* BeSe in P-3m1, Se migration by the vacancy mechanism, charge: 2, path: the easiest: ML-r2SCAN+rVV10 on a learned potential's paths migration energy ΔE_m 1.80 eV
* Pt7VO16 in #12, vacancy-mediated O self-diffusion, ion charge: -2, path: the easiest: ML-HSE06 on a learned potential's paths migration energy ΔE_m 2.03 eV
* MgAg2 in R-3m, Ag migration by the interstitial mechanism, path: the easiest: ML-r2SCAN on a learned potential's paths migration energy ΔE_m 0.08 eV
* PtGe2 in Pnnm, Ge migration by the interstitial mechanism, path: the easiest: ML-r2SCAN on a learned potential's paths migration energy ΔE_m 0.27 eV